# Values estimated by a neural network for real and hypothetical materials (not simulated directly)

Task: estimate the ML-r2SCAN result for Ca2CuTiN2 (Pmmm).
Answer: magnetization M 0.000 Bohr magnetons per atom

Task: estimate the ML-r2SCAN result for Ge2As2S7 (Pc) (absolute temperature 300 K).
Answer: phonon thermal conductivity 0.92 W/(m·K)

Q: What does ML-r2SCAN+U and HSE06 give for FeSbF4 (C2/m)?
A: The ionic permittivity is 6.7.

Task: estimate the ML-r2SCAN result for YWCo2 (P4/mmm).
Answer: hyperbolic window width 0.000 eV

Task: estimate the ML-r2SCAN result for Ca2PdGaO6 (P2_1/c).
Answer: resistivity scaling figure of merit ρλ for the best axis 30.1 ×10⁻¹⁶ Ω m²

Q: What does ML-r2SCAN give for SrAgF2 (Pbcn) (absolute temperature 300 K)?
A: The CV per unit volume is 2.23 MJ/(m³ K).

Q: What does ML-r2SCAN+rVV10 and r2SCAN give for PtOS (P1)?
A: The mean longitudinal optical phonon energy is 56.2 meV.

Task: estimate the ML-r2SCAN+rVV10 result for Y8AlTe4S3 (R-3m).
Answer: total DOS at the Fermi energy calculated with SOC 0.348 per eV per atom